# Estimates from a network trained on simulations for materials that may not exist (not calculations)

Calculations on antisite Cd on the Ag sublattice in Ag₂CdSiSe₄ (space group Pmn2₁) (growth conditions giving the lowest defect formation energy) with ML-r²SCAN with HSE06 band edges (remark: further charges may be stable) yield a midgap formation energy of 0.36 eV.
Calculations on interstitial Cu in Bi2Se3 (space group C2/m) with an ML model of the study of a defect (r²SCAN+rVV10, against HSE06's band edges) (remark: further charges may be stable) yield a defect formation energy at mid-gap under the most favorable growth conditions of 0.02 eV.
With ML-r²SCAN with HSE06 band edges, we obtain for P on S's site in Co3InSnS2 (space group R-3m) (in the growth that favours it most) (remark: further charges may be stable) a midgap formation energy of 0.75 eV.
With ML-r²SCAN+rVV10 with HSE06 band edges, we obtain for O on Se's site in CdSe (space group P63mc) (in the growth that favours it most) (remark: further charges may be stable) a midgap formation energy of 0.72 eV.
With an ML model of the study of a defect (r²SCAN, against HSE06's band edges), we obtain for Ni substituting for Ga in SrGa₂O₄ (space group P2₁/c) (remark: further charges may be stable) a defect formation energy at mid-gap under the most favorable growth conditions of 1.00 eV.
With ML-r²SCAN with HSE06 band edges, we obtain for Ba substituting for Tl in Tl₃BiF₆ (space group P2₁/c) (growth conditions giving the lowest defect formation energy) (remark: further charges may be stable) a midgap formation energy of 0.39 eV.
Calculations on interstitial Li in LiMg(CO3)(OH) (space group Pmn21) (in the growth that favours it most) with ML-r²SCAN with HSE06 band edges (remark: further charges may be stable) yield a midgap formation energy of 1.66 eV.
Calculations on Tm substituting for Ca in Ca₅Si₂N₆ (space group C2/m) (growth conditions giving the lowest defect formation energy) with ML-r²SCAN with HSE06 band edges (remark: further charges may be stable) yield a midgap formation energy of 0.25 eV.
Calculations on H at an interstitial site in SrO (space group Fm-3m) with an ML model of the study of a defect (r²SCAN, against HSE06's band edges) (remark: further charges may be stable) yield a defect formation energy at mid-gap under the most favorable growth conditions of 1.17 eV.
With an ML model of the study of a defect (r²SCAN+rVV10, against HSE06's band edges), we obtain for O substituting for S in Ge₄SeS₃ (space group P-1) (remark: further charges may be stable) a defect formation energy at mid-gap under the most favorable growth conditions of 0.87 eV.
With ML-r²SCAN+rVV10 with HSE06 band edges, we obtain for a S monovacancy in AgBi₂S₃Cl (space group P2₁/m) (growth conditions giving the lowest defect formation energy) (remark: further charges may be stable) a midgap formation energy of 0.81 eV.
With ML-r²SCAN+rVV10 with HSE06 band edges, we obtain for Al substituting for Li in Li₃NbSe₂O₂ (space group Cmm2) (growth conditions giving the lowest defect formation energy) (remark: further charges may be stable) a midgap formation energy of 2.69 eV.